A fitted model's guesses for possibly hypothetical materials.

[ML-r2SCAN+rVV10] La4SnSb2 (I-42d, tetragonal): bulk modulus = 56 GPa
[ML-r2SCAN+rVV10] CaLaCuSe2S (Cmcm): bulk modulus = 56 GPa